Estimated by a model fitted to DFT

According to ML-r2SCAN+rVV10, a TiSi2(111) [Fddd]/zircon-type CaCrO4(101) stack (remark: this method failed a lab check: work of separation) has a work of separation W_sep of 0.84 J m-2. At the ML-r2SCAN+rVV10 level, a monoclinic Nb2Se(100)/cubic antiperovskite Ca3PN(100) stack (remark: this method failed a lab check: work of separation) shows a work of separation W_sep of 1.6 J m-2. According to ML-r2SCAN+rVV10, the TiAl(101)–YB2(10−11) interface (remark: this method has passed no lab check, and failed one on pairs that react) has a work of separation W_sep of 2.77 J m-2. According to ML-r2SCAN+rVV10, P63/mmc Cd(10-10) on F-43m NbRuSb(110) (remark: this method failed a lab check: work of separation) has a work of separation W_sep of 1.91 J m-2. According to ML-r2SCAN+rVV10, a cubic ScPd3(110)/cubic Y2Ti2O7(110) stack (remark: this method failed a lab check: work of separation) has a work of separation W_sep of 1.36 J m-2. According to ML-r2SCAN+rVV10, an orthorhombic TiSi(110)/rhombohedral InF3(10-14) stack (remark: this method failed a lab check: work of separation) has a work of separation W_sep of 1.95 J m-2. At the ML-r2SCAN+rVV10 level, an orthorhombic FeAl3Si2(001)/hcp Er(0001) stack shows a work of separation W_sep of 3.23 J m-2. According to ML-r2SCAN+rVV10, I4/m Nb5Te4(110) on P63/mmc PdTe(0001) has a work of separation W_sep of 1.16 J m-2.